Approximate values from a learned model for possibly hypothetical materials (not first-principles results).

Q: What does ML-r²SCAN give for BaYCoTe<sub>3</sub> in Cmcm?
A: The minimum lattice thermal conductivity κ<sub>min</sub> is 0.40 W/(m·K).